Predictions of a model fitted to DFT for known or invented materials (not calculations)

Fr₉In₅Si₄Sb₂P₆ (space group P2₁/c) by ML-HSE06+D3 → ΔHf -0.37 eV atom⁻¹
InHf₃N₅ (space group P-1), substitutional Th on the In site by an ML model of the study of a defect (r²SCAN, against HSE06's band edges) (remark: further charges may be stable) → defect formation energy E_f (EF at midgap, most favorable chemical potentials) 0.26 eV
a-Mg₀.₆Si₀.₂₃Y₀.₁Ti₀.₀₇O₀.₇₂N₀.₄₂ by ML-r²SCAN (remark: a learned potential made the glass) → estimated band gap Eg including band-tail states 2.66 eV
ordered In₀.₇₅Ga₀.₂₅P (space group P-43m), substitutional S on the P site by ML-HSE (remark: further charges may be stable) → (0/+) thermodynamic transition level above the valence band edge 1.59 eV
Na2Ge(OH)6 (space group R-3) by ML-r²SCAN+rVV10 → effective hole mass 8.5 m_e
BaAc₂ThGeS₃ (space group P4/mmm) by ML-r²SCAN → ΔHf -1.94 eV atom⁻¹
a-Zn₃₆Ge₂₃Te₄₁ (at.%) by ML-r²SCAN+rVV10 (remark: a learned potential made the glass) → modulus of elasticity in tension 40.0 GPa
C₅H₆N₆ (space group P2/c), H vacancy defect by ML-HSE (remark: further charges may be stable) → (0/+) thermodynamic transition level above the valence band edge 1.58 eV
ordered Ga₀.₄Al₀.₆ (space group P4₁32), Al/Ga site exchange, charge: 0 by ML-r²SCAN → site-exchange energy for two neighboring atoms 0.06 eV
bilayer TiTeS by ML-r²SCAN+rVV10 (remark: this method failed a lab check) → ideal work of separation 0.319 J m-2
PbSnC4N2H16Cl6 (space group P1) by ML-HSE → estimated bandgap energy 3.37 eV
BaSrTeSe (space group R3m) by ML-r²SCAN+rVV10 → incompressibility 38.2 GPa